Ir6Pd2B8Br3(001) (P-1, #2); an ML model of the study of adsorption in HSE06 (starting from r2SCAN's structures); E_ad of H using HSE06 -0.38 eV
Cu6Zn2Al (C2/m), (010) surface; ML-RPBE; E_ads(H) from RPBE -0.03 eV
Ta3Cu2Au4(110) (P4/mmm, #123); ML-RPBE; E_ads(N) from RPBE -1.58 eV
CsY(SeO4)2(0001) (P-3, #147); an ML model of the study of adsorption in HSE06+D4 (starting from r2SCAN's structures); hydrogen adsorption energy E_ads at the HSE06-D4 level 1.09 eV